{"compound": "MgAg4Bi4Pb3Se6S6", "space_group": "Cm", "method": "ML-DFT-HSE06", "electronic dielectric constant": 12.3}
{"compound": "ordered Mg0.5Cd0.5GeP2", "space_group": "I-4", "system": "point defect C_P", "method": "ML-DFT-HSE06", "remark": "further charges may be stable", "transition level ε(0/−) measured from the VBM [eV]": 0.15}
{"compound": "amorphous Sb16Se21S63 (at.%)", "method": "ML-DFT-r2SCAN", "remark": "a learned potential made the glass", "low-frequency dielectric constant": 10.0}
{"compound": "Co5Pb4", "space_group": "I4/mmm", "method": "ML-DFT-r2SCAN", "compression modulus [GPa]": 56}
{"compound": "Cr3Si/6H-SiC(0001) interface", "method": "ML-r2SCAN with HSE06 band edges", "remark": "this method failed a lab check", "electron Schottky barrier [eV]": 1.01}
{"compound": "Na2La4Ge2Te3", "space_group": "P-3m1", "method": "ML-DFT-r2SCAN", "compression modulus [GPa]": 41.0}
{"compound": "rhodium", "space_group": "P6_3/mmc", "system": "Ti at infinite dilution", "method": "ML-DFT-r2SCAN", "solution energy referenced to the solute's elemental chemical potential [eV]": -2.66}
{"compound": "amorphous Ge33As45Sb6S16 (at.%)", "method": "ML-r2SCAN+rVV10", "remark": "a learned potential made the glass", "ΔE_form [eV atom⁻¹]": 0.03}
{"compound": "Rb15In(BF4)Br12Cl3", "space_group": "P2_1/m", "method": "ML-r2SCAN+rVV10", "compression modulus [GPa]": 16.6}
{"compound": "NaMg2IO6", "space_group": "P2_1/c", "method": "ML-DFT-r2SCAN", "electron band mass [m_0]": 0.58}
{"compound": "TaSb3P4O20(11-20) surface", "space_group": "R3c", "method": "ML-r2SCAN+rVV10", "ionization potential (IP) [eV]": 8.30}
{"compound": "SrCu2SiS4", "space_group": "I222", "method": "ML-HSE06+D3", "predicted Eg [eV]": 1.94}
{"compound": "LaAl3P4O16", "space_group": "P21/c", "method": "ML-DFT-r2SCAN", "mh* [m_0]": 6.5}
{"compound": "film of HfB2(11-20) on InNbO4(110)", "method": "ML-r2SCAN+rVV10 with HSE06 band edges", "remark": "this method failed a lab check", "electron Schottky barrier [eV]": 0.94}
{"compound": "ScCo6As4", "space_group": "P-6m2", "system": "neutral point defect Va_As, As-rich regime", "method": "ML-r2SCAN+rVV10", "E_f [eV]": 2.76}
{"compound": "Ca3MoO6", "space_group": "R-3", "system": "O interstitial migration, path: the easiest", "method": "ML-r2SCAN on a learned potential's paths", "diffusion energy barrier [eV]": 0.99}